Approximate values from a learned model:

Within ML-r2SCAN+rVV10, hexagonal WN(10-10) deposited on cubic ZnS(110) (remark: this method failed a lab check) is found to have a work of separation W_sep of 0.38 J m-2.
a tetragonal TaTe4(110)/cubic Dy2O3(110) Schottky contact was studied in ML-r2SCAN+rVV10 with HSE06 band edges (remark: this method failed a lab check; 4f levels left out), where its φ_Bn equals 2.97 eV.
Within ML-HSE06 + SOC, the Ga0.875In0.125P/Al0.3125Ga0.6875As0.9375Sb0.0625 heterojunction, coherently strained to (001)-oriented InP (remark: this method failed a lab check) is found to have a CBO (Al0.3125Ga0.6875As0.9375Sb0.0625 relative to In0.125Ga0.875P) of 0.04 eV.
Within ML-r2SCAN+rVV10 with HSE06 band edges, a trigonal PdTe2(0001)/rhombohedral Ga7Te10(01-12) Schottky contact (remark: this method failed a lab check) is found to have a φ_Bn of 0.96 eV.
The (101) face of orthorhombic BaNi2Si [#59] was studied in an ML model of the study of adsorption in HSE06+D4 (starting from r2SCAN's structures), where its ΔE_H* (HSE06+D4) equals -0.93 eV.
Ba3Sr3Os2 [P312] was studied in ML-r2SCAN meta-GGA, where its Drude plasma energy ħΩ_p equals 1.62 eV.
A neutral V_Zr center in cubic Zr3Zn23In3As [#225] (zirconium-rich environment) was studied in ML-r2SCAN meta-GGA, where its defect formation enthalpy ΔH_f equals 2.29 eV.
Within ML-r2SCAN meta-GGA, the (100) face of tetragonal Y2Ru5GeB2 [#127] is found to have a surface energy per unit area of 2.14 J m-2.
Within ML-HSE06 + SOC, the In0.1875Ga0.8125As0.0625P0.9375/Ga0.375In0.625P heterojunction, coherently strained to (001)-oriented AlAs (remark: this method failed a lab check) is found to have a VBO (In0.1875Ga0.8125As0.0625P0.9375 relative to In0.625Ga0.375P) of 0.11 eV.
Within ML-r2SCAN+rVV10 with HSE06 band edges, the Mo(110)/1L-phosphorene contact (remark: this method failed a lab check) is found to have a φ_Bn of 0.61 eV.
SrZr0.25Hf0.75O3/SrSnO3 on KNbO3(001) was studied in an ML model of a dielectric-dependent hybrid + SOC (remark: this method failed a lab check), where its VBO (SrZr0.25Hf0.75O3 relative to SrSnO3) equals 0.22 eV.
Within ML-r2SCAN meta-GGA, orthorhombic Ti6Rh5Pt [#71] is found to have a Drude plasma energy ħΩ_p of 4.24 eV.